ML estimates for real and hypothetical materials (not calculations)

At the ML-r2SCAN level, triclinic Ba8Ca8Er4Al3GaO28 (P1) shows a hole mass of 6.1 m_e.